| crystal | space group | case | theory | remark | result |
|---|---|---|---|---|---|
| junction between ZnxCd1−xSe (x = 0.375) and In0.625Al0.125Ga0.25As0.5P0.5, pseudomorphic on GaAs(001) | - | - | ML-HSE06+SOC | this method failed a lab check | electron barrier from the first layer into the second 0.3 eV |
| V21S8 | I4/m | V–S exchange defect, charge: 0 | ML-r2SCAN | - | energy to exchange two nearby atoms 2.3 eV |
| GeTiPd2Sn2 | R3m | - | ML-r2SCAN+rVV10 | - | formation energy -0.5 eV per atom |
| GaHg2Te3Br | P21 | temperature: 300 | ML-r2SCAN+rVV10 | - | mean lattice thermal conductivity with one isotope of each element at 300 K by the Boltzmann equation in r2SCAN 0.5 W/(m K) |
| Zn2GeC2(310) slab | Cmc21 | - | ML-r2SCAN | - | ionization potential 4.6 eV |
| Fe2AsP3 | Pm | migration of the Fe interstitial, ion charge: 2, path: the easiest | ML-HSE06 on a learned potential's paths | - | migration barrier 1.4 eV |
| ScHf3Sb2(101) slab | Immm | - | ML-r2SCAN | - | work function 3.6 eV |
| Pd12Sn3Cu8Ga | P-6m2 | - | ML-r2SCAN | - | predicted band gap 0.0 eV |
| glassy Al0.55Ta0.38Si0.07O1.915 | - | - | ML-HSE06 | a learned potential made the glass | predicted gap with tail states 4.9 eV |
| amorphous SiO2/HfO2 stack with an oxide layer whose cations are 75% cesium and 25% sodium | - | - | ML-r2SCAN | a learned potential made the glass; this method failed a lab check; the HfO2 is largely crystalline | threshold shift -2.17 V |
| F-43m HoNiSb(110) on F-43m LiZnP(110), fit 2 | - | - | ML-r2SCAN+rVV10 with HSE06 band edges | 4f levels left out | valence offset (film less substrate) 0.7 eV |
| SnIn2Te(001) slab | I-42d | from the bulk band edges | ML-r2SCAN+rVV10 | - | ionization potential 4.5 eV |
| Sn2BeCuN4 | I-4 | N vacancy (V_N) | ML-HSE06 | further charges may be stable | transition level above valence band (0/-1) 1.2 eV |
| Zn3Ag2Au4Se | R3m | - | ML-r2SCAN | - | predicted band gap 0.0 eV |
| Fe2ScSb3(10-16) slab | P-3m1 | - | ML-RPBE | - | adsorption energy of H by RPBE 0.0 eV |
| C4H16CaCl2N8O4 | P21/c | - | ML-r2SCAN+rVV10 | - | formation energy -0.8 eV per atom |
| In6Ti10N | P-31m | - | ML-r2SCAN | without LO-TO splitting | highest zone-center phonon frequency 436 cm⁻¹ |
| PbO2(010) slab | Pbca | - | ML-r2SCAN | - | surface energy 0.9 J/m² |
| ThInAgCl6 | P-31c | - | ML-HSE06 | - | predicted band gap 4.1 eV |
| Mg3S4(201) slab | Cmmm | - | ML-r2SCAN | - | adsorption energy of H2O by r2SCAN -0.9 eV |
| Rh(111)/ML WSSe (S side down) junction | - | - | ML-r2SCAN+rVV10 with HSE06 band edges | this method failed a lab check | electron barrier 0.8 eV |
| Rh4HfCaSi4 | P4/mmm | - | ML-r2SCAN | - | formation energy -1.0 eV per atom |
| PuNa2KBr6 | C2 | - | ML-HSE06 | - | predicted band gap 3.5 eV |
| Al0.75Ga0.25As0.25Sb0.75/InAs0.8125P0.1875 on AlSb(110) | - | - | ML-HSE06+SOC | this method failed a lab check | hole barrier from the first layer into the second 0.3 eV |